Compound	Theory	Remark	Result
amorphous Nb27.6Zr1.1O71.3	ML-r2SCAN+rVV10	a learned potential made the glass	density 4.2 g/cm³
amorphous Ti22.4Al13.1O64.5	ML-r2SCAN	a learned potential made the glass	static dielectric constant 21